Properties predicted by machine learning for real and hypothetical materials.

Ag2NbTaS4 (P-6m2) by ML-r²SCAN → bulk modulus B_0 96 GPa
V9 W4 (R3̄m, No. 166) by ML-r²SCAN → bulk modulus B_0 239 GPa
Ge2 Hf1 P4 (R3m, No. 160) by ML-r²SCAN → bulk modulus B_0 38.1 GPa
Cu1 S5 Zn4 (R3m, No. 160) by ML-r²SCAN → bulk modulus B_0 81 GPa